Estimated by a model fitted to DFT

Calculations on Re substituting for Hf paired with Sc replacing a Hf atom in HfO2 (space group Pca21) with ML-estimated HSE06 (remark: shallow levels aren't counted) yield a location of ε(-4/-5) above the valence band edge of 5.64 eV.
With estimated HSE06, we obtain for the Te_Si-F_i pair in 4H-SiC (space group P63mc) a charge-neutral pair binding energy of 3.19 eV.
With ML-estimated r2SCAN, we obtain for diffusing Bi interstitials carrying total charge +2 in α-Al2O3 a migration barrier of 2.5 eV.